Machine-learning estimates, not calculations

I4/mcm CuAl2(101) on P63/mmc Ti2AlN(0001) by estimated r2SCAN+rVV10 → separation work 3.93 J/m^2